Estimates for ideal, clean interfaces

bcc Na(110) with a cubic PtAl(100) overlayer; estimated r2SCAN+rVV10; work of separation W_sep 1.45 J/m^2
hexagonal Zr(10-11) with a rock-salt TbAs(100) overlayer; estimated r2SCAN+rVV10; work of separation W_sep 2.56 J/m^2
V(110) in contact with IrO2(110) (rutile type); estimated r2SCAN+rVV10 (remark: this method has passed no lab check, and failed one on pairs that react); work of separation W_sep 5.59 J/m^2
α-SrTa2O6(101) with an orthorhombic ScGe(010) overlayer; estimated r2SCAN+rVV10 (remark: this method failed a lab check: work of separation); work of separation W_sep 0.92 J/m^2
rhombohedral CdCN2(11-20) with a hexagonal NbN(10-11) overlayer; estimated r2SCAN+rVV10 (remark: this method failed a lab check: work of separation); work of separation W_sep 2.28 J/m^2
orthorhombic FeSe2(010) with a rhombohedral GaF3(01-12) overlayer; estimated r2SCAN+rVV10; work of separation W_sep 0.69 J/m^2
P42/mnm MoO2(100) on Pmmn Cu3Sn(100); estimated r2SCAN+rVV10; work of separation W_sep 1 J/m^2
pyrochlore Ca2Ta2O7(100) with a cubic MgAg(100) overlayer; estimated r2SCAN+rVV10 (remark: this method failed a lab check: work of separation); work of separation W_sep 0.85 J/m^2